Output of a DFT surrogate for possibly hypothetical materials (not calculations)

AlZnGa [P6_3/mmc], (0001) surface plane by ML-DFT (r2SCAN) → work function 4.2 eV